Machine-learning estimates, not calculations

the Ag(111)–MgTiO3(10−14) interface was studied in ML-predicted r²SCAN+rVV10 (remark: this method failed a lab check: a work of adhesion's change between two substrates), where its separation work equals 0.7 J/m².
Nb4O5(100) [P4_2/nmc] grown on PtGe(101) [Pnma] was studied in ML-predicted r²SCAN+rVV10, where its ideal work of separation (W_sep) equals 3.09 J/m².
I4/mmm In(101) on I-42m Cu2CdGeSe4(001) was studied in ML-predicted r²SCAN+rVV10 (remark: this method failed a lab check: work of separation), where its ideal work of separation (W_sep) equals 0.63 J/m².
P2/c GdTaO4(11-1) on Pnnm RuSb2(101) was studied in ML-predicted r²SCAN+rVV10, where its ideal work of separation (W_sep) equals 0.59 J/m².